Al0.125Ga0.875Sb/In0.5625Al0.4375As on AlAs0.375Sb0.625(001)
functional: ML-HSE06 with spin–orbit coupling
remark: this method failed a lab check
hole barrier from the first layer into the second: 0.89 eV

interface of HgCdS (Hg content 50%) with GaAsSb (Sb content 18.75%) (substrate: InP(001))
functional: ML-HSE06 with spin–orbit coupling
remark: this method failed a lab check
hole barrier from the first layer into the second: -1.14 eV

In0.5Al0.5As0.875P0.125/AlAs0.4375Sb0.5625 on InP(110)
functional: ML-HSE06 with spin–orbit coupling
remark: this method failed a lab check
hole barrier from the first layer into the second: -0.39 eV

interface of InAs with InGaAs (In content 31.25%) (substrate: GaAs(001))
functional: ML-HSE06 with spin–orbit coupling
remark: this method failed a lab check
hole barrier from the first layer into the second: 0.22 eV